In1 La1 S3 in P21/m
functional: ML-DFT-HSE06
predicted least direct gap: 2.45 eV

Cr2 Mn15 O41 Pb9 Sn6 in P-3m1
functional: ML-r2SCAN+U shifted to the HSE06 gap
onset of direct absorption at 10 per μm: 4.07 eV

P4 Si3 in I-42m
functional: ML-DFT-r2SCAN
density: 2.57 g/cm³

PdPt2Te3 in P63/mmc
functional: ML-DFT-r2SCAN
density: 11.0 g/cm³

Ca8 Ge1 In4 Pd1 Rh1 in P-6
functional: ML-DFT-r2SCAN
interband ε2 (1.5 eV): 19.9

Fr2 Mn1 O2 in Ibam
functional: ML-r2SCAN+rVV10
distance to the next valence band of its spin: 0.019 eV

Ge1 In1 S3 in P-31m
functional: ML-r2SCAN+rVV10 shifted to the HSE06 gap
refractive index at 589 nm (across c): 2.94

Cr2 O7 V2 in P1
functional: ML-r2SCAN+U and HSE06
largest longitudinal g: 23 mV m/N

C4 Cr1 Ti3 in P63/mmc
functional: ML-DFT-r2SCAN
remark: probably metallic, and in good metals electrons carry most of the heat
minimum lattice thermal conductivity: 2.75 W/(m K)

As2 Np1 in P4/nmm
functional: ML-DFT-r2SCAN
interband ε2 (0.75 eV): 35.4

C2 Ca2 Ir1 in P-3m1
functional: ML-DFT-r2SCAN
highest plasma frequency: 4.70 eV

Mg1 O11 P2 Sb2 in R-3m
functional: ML-DFT-r2SCAN
predicted gap slope with log volume: -6.91 eV

Al1 Ho5 In3 in P63/mcm
functional: ML-DFT-r2SCAN
highest plasma frequency: 2.56 eV

ordered YIn0.5Al1.5 in Fmmm
functional: ML-DFT-r2SCAN
wavelength (dip in reflectance): 510 nm

Ca3YRhO6 in R-3c
functional: ML-DFT-r2SCAN
highest phonon frequency: 634 cm-1

La1 N2 Zr3 in P-3m1
functional: ML-DFT-r2SCAN
density: 6.71 g/cm³

Sr4Al7In3Ag3 in Pm
functional: ML-DFT-r2SCAN
absorption of a small sphere in water (400 to 700 nm): 13.3 μm²/μm³

N2 Te1 Th2 in P-3m1
functional: ML-DFT-r2SCAN
elastic constant (C11): 190 GPa

Cs2 F6 In1 Li1 in R-3m
functional: ML-r2SCAN+rVV10
Debye temperature of the mean phonon frequency: 409 K

Cu1 La2 Ni8 Pt1 in P6mm
functional: ML-DFT-r2SCAN
hydrostatic bulk modulus: 146 GPa

Mg11 Sc9 Si6 in R-3m
functional: ML-DFT-r2SCAN
unscreened plasma energy of free electrons: 2.24 eV

Ir1 P1 Te1 in Pbca
functional: ML-DFT-HSE06
predicted least direct gap with spin-orbit coupling: 1.64 eV

Ag1 Cr1 F6 Sn1 in P-31c, at 300 kelvin
functional: ML-r2SCAN+U
median free path (heat carriers): 2.89 nm

Al1 Rh5 Ti1 in P4/mmm
functional: ML-DFT-r2SCAN
elastic constant (C11): 319 GPa